Machine-learning estimates, not calculations

With ML-estimated r²SCAN+rVV10, we obtain for Mo(100) on top of Ho(0001) a work of separation per unit area of 3.78 J/m2.
With ML-estimated r²SCAN+rVV10, we obtain for Nb2B3(010) on top of Ta2O5(111) (remark: this method failed a lab check: work of separation) a work of separation per unit area of 2.82 J/m2.
With ML-estimated r²SCAN+rVV10, we obtain for Au(100) on top of YAg(110) a work of separation per unit area of 3.03 J/m2.
With ML-estimated r²SCAN+rVV10, we obtain for MgSe2(100) on top of BaCl2(100) a work of separation per unit area of 0.72 J/m2.
With ML-estimated r²SCAN+rVV10, we obtain for TbMg(110) on top of CoAl(110) a work of separation per unit area of 2.72 J/m2.
With ML-estimated r²SCAN+rVV10, we obtain for CoSn(10-10) on top of CdSiAs2(110) (remark: this method failed a lab check: work of separation) a work of separation per unit area of 1.98 J/m2.
With ML-estimated r²SCAN+rVV10, we obtain for YSi(001) on top of PtTe2(0001) a work of separation per unit area of 1.04 J/m2.
Calculations on fcc Co(111) on top of Ti5Si3(0001) with ML-estimated r²SCAN+rVV10 yield a work of separation per unit area of 4.33 J/m2.
Calculations on Fm-3m HoS(100) on P4/nmm BiOBr(001) with ML-estimated r²SCAN+rVV10 (remark: this method failed a lab check: work of separation) yield a work of separation per unit area of 0.94 J/m2.
Calculations on IrGe4(0001) on top of TbTe(100) with ML-estimated r²SCAN+rVV10 yield a work of separation per unit area of 1.43 J/m2.
Calculations on P6/mmm LaZn5(0001) on Pm-3m ScPt(111) with ML-estimated r²SCAN+rVV10 yield a work of separation per unit area of 2.75 J/m2.
With ML-estimated r²SCAN+rVV10, we obtain for ScNi2(110) on top of Cu(100) a work of separation per unit area of 3.8 J/m2.
With ML-estimated r²SCAN+rVV10, we obtain for HfSe3(001) on top of SrAl4O7(100) a work of separation per unit area of 0.3 J/m2.
Calculations on TmMg(110) on top of NbRh3(111) with ML-estimated r²SCAN+rVV10 yield a work of separation per unit area of 3.83 J/m2.
Calculations on ScB2(0001) on top of Pt(111) with ML-estimated r²SCAN+rVV10 yield a work of separation per unit area of 5.64 J/m2.
With ML-estimated r²SCAN+rVV10, we obtain for LaMg3(111) on top of WSe2(0001) (remark: this method failed a lab check: work of separation) a work of separation per unit area of 0.89 J/m2.